Estimated by a model fitted to DFT

Compound  Theory  Remark  W_sep [J/m2]
TiSi2(021) (Cmcm)/cubic Ca(111) stack  ML-estimated r²SCAN+rVV10  -  2.3
fcc Pd(110)/bcc W(110) stack  ML-estimated r²SCAN+rVV10  -  5.2
P4/mmm CoPt(100) on C2/m NbSb2(20-1)  ML-estimated r²SCAN+rVV10  -  3.3
hexagonal Cr2AlC(0001)/rhombohedral Ni3S2(21-31) stack  ML-estimated r²SCAN+rVV10  -  3.2
P6/mmm LaZn5(0001) on Pm-3m NbIr3(110)  ML-estimated r²SCAN+rVV10  -  4.2
Rh(111) on Sn-ended Ti2SnC(0001) (211 MAX structure)  ML-estimated r²SCAN+rVV10  this method has passed no lab check, and failed one on pairs that react  3.7
tetragonal Ba2ZnN2(101)/rhombohedral BaTiF6(01-12) stack  ML-estimated r²SCAN+rVV10  -  0.5
B2 TiRe(111)/scheelite CaWO4(112) stack  ML-estimated r²SCAN+rVV10  this method failed a lab check: work of separation  1.8